Machine-learning estimates, not calculations

We ran surrogate r²SCAN+rVV10 on Co₂FeAl (110)/Bi₂In₄S₉ (100) (remark: this method failed a lab check: work of separation) and found that its work of separation is 1.34 J/m². When Ag (111)/LaPb₃ (100) is calculated with surrogate r²SCAN+rVV10, the work of separation is 1.58 J/m². When I4/m Zr5Te4(110) on Pnma MoO3(100) is calculated with surrogate r²SCAN+rVV10 (remark: this method failed a lab check: work of separation), the work of separation is 1.24 J/m². We ran surrogate r²SCAN+rVV10 on Bi₁₂SiO₂₀ (110)/Rb₂Se (110) and found that its work of separation is 0.79 J/m². We ran surrogate r²SCAN+rVV10 on V₃B₄ (001)/TcP₃ (100) (remark: this method failed a lab check: work of separation) and found that its work of separation is 3.35 J/m². We ran surrogate r²SCAN+rVV10 on Ti₃SiC₂ (0001)/tetragonal MoO₂ (101) and found that its work of separation is 4.24 J/m². We ran surrogate r²SCAN+rVV10 on K (111)/BaF₂ (111) (remark: this method failed a lab check: work of separation) and found that its work of separation is 0.27 J/m². When ScB₂ (101̄1)/CdAs₂O₆ (101̄0) is calculated with surrogate r²SCAN+rVV10 (remark: this method failed a lab check: work of separation), the work of separation is 4.21 J/m². We ran surrogate r²SCAN+rVV10 on fcc Co (100)/SrTiO₃ (100) (remark: this method failed a lab check: work of separation) and found that its work of separation is 2 J/m². When Ca₃PN (100)/SnSe (010) (Cmcm) is calculated with surrogate r²SCAN+rVV10, the work of separation is 0.9 J/m². We ran surrogate r²SCAN+rVV10 on P6322 Ni3N(0001) on R-3m Bi(01-12) and found that its work of separation is 2.46 J/m². When LuRh₂ (111)/MnPS₃ (001) is calculated with surrogate r²SCAN+rVV10 (remark: this method failed a lab check: work of separation), the work of separation is 1.75 J/m². We ran surrogate r²SCAN+rVV10 on ScRh₃ (100)/LaMg₃ (111) and found that its work of separation is 3.65 J/m². When V₃Si (100)/ThOTe (001) is calculated with surrogate r²SCAN+rVV10 (remark: this method failed a lab check: work of separation), the work of separation is 1.17 J/m². We ran surrogate r²SCAN+rVV10 on Co₂AlSi₂ (0001)/MnGa (001) and found that its work of separation is 3.54 J/m². We ran surrogate r²SCAN+rVV10 on I41/amd Sn(101) on Pm-3m LaSn3(100) and found that its work of separation is 1.34 J/m².